Formula & Symmetry & Case & Functional & Remark & Result \\
\hline
BaSnO3/PbTiO3 on GdScO3(001) & - & - & an ML model of a dielectric-dependent hybrid + spin-orbit coupling & this method failed a lab check & hole barrier from the first layer into the second -1.73 eV \\
MgS(100) on top of trigonal La2O3(0001) & - & - & ML-r2SCAN+rVV10 & this method failed a lab check & work of separation 0.92 J/m² \\
Ir3AsP & I4/mmm & (100) surface & ML-r2SCAN & - & work function 4.93 eV \\
Sb in Cu at 450 K & - & - & ML-r2SCAN & - & free energy of segregation to grain boundaries -0.75 eV \\